# Machine-learning estimates for materials that may not exist (not simulated directly)

Calculations on SrYAl4Sn4Pt (P4/nmm, no. 129) with ML-r²SCAN yield an imaginary permittivity ε″ at 633 nm of 26.

With ML-r2SCAN shifted to the HSE06 gap, we obtain for BaUON2 (P4/mmm) an estimated excess of the optical onset over the energy gap of 0.14 eV.